Machine-learning estimates for materials that may not exist (not calculations).

Nd₃Au₃Sb₄ [I4̄3d], (110) face | ML-r2SCAN+rVV10 | E_surf: 1.20 J/m2